Output of a DFT surrogate for known or invented materials:

[ML-r2SCAN+rVV10] NiAl (110)/1L-SnSe2: unrelaxed separation energy per unit area = 4.49 J/m²
[ML-r2SCAN+rVV10] monolayer HfS2 on ZrC(100): unrelaxed separation energy per unit area = 0.76 J/m²
[ML-r2SCAN+rVV10] Ta (110)/1L-GaSe: unrelaxed separation energy per unit area = 4.20 J/m²
[ML-r2SCAN+rVV10] Ta (111)/1L-ZrS3: unrelaxed separation energy per unit area = 6.50 J/m²
[ML-r2SCAN+rVV10] Td-WTe2/1L-GeSe: unrelaxed separation energy per unit area = 0.33 J/m²
[ML-r2SCAN+rVV10] Pd (111)/1L-SnSe: unrelaxed separation energy per unit area = 1.95 J/m²
[ML-r2SCAN+rVV10] monolayer GeS on TiTe2: unrelaxed separation energy per unit area = 0.30 J/m²
[ML-r2SCAN+rVV10] monolayer SnS on graphite: unrelaxed separation energy per unit area = 0.31 J/m²